Estimates, from a fitted model

# ML-estimated electrical resistivity [μΩ cm]; ML-estimated bulk modulus B [GPa]; ML-estimated formation enthalpy per atom [eV/atom]; ML-estimated total thermal conductivity [W/(cm K)]
Ca-La compound Ca0.25La0.75 = 68 23.4 -0.04 0.12
O9Sr3Ta2Ti = 111 157 -3.30 0.020
LaSb3F = 89 59 -1.47 0.10
BIr4 = 34.2 355 -0.13 0.25
EuCrAs = 434 55 -0.86 0.032
Cr0.44As2Fe0.56 (Pnnm) = 134 118 -0.24 0.040
tetragonal manganese rhodium oxide MnRh2O6 (P42/mnm) = 120 235 -1.16 0.17
YNi2CP = 49.7 158 -0.72 0.20
BaB2Si = 72 74 -0.36 0.11
cubic Tm-Ir compound TmIr12 (Fm-3m) = 16.2 317 -0.17 0.50
PrNiAsO = 1491 98 -1.94 0.032
In2Cu3 = 9.4 92 -0.04 0.80
titanium silver germanide TiAgGe = 113 119 -0.35 0.029
Ti-Zr compound Ti0.86Zr0.14 = 58 101 -0.04 0.17
BaLi2Gd2MgSn3 = 109 43.1 -0.66 0.015
Si4Ni2S = 56 130 -0.37 0.19